Learned estimates of DFT results for known or invented materials (not first-principles results).

| Compound | Symmetry | Functional | Result |
|---|---|---|---|
| Mg3Cr3Sn8Pd4 | P4/mmm | ML-r2SCAN | imaginary part of the interband dielectric function at 1 eV 45 |
| MgZr$_{2}$MnRu$_{2}$ | Cmcm, #63 | ML-r2SCAN | imaginary part of the interband dielectric function at 5 eV 10 |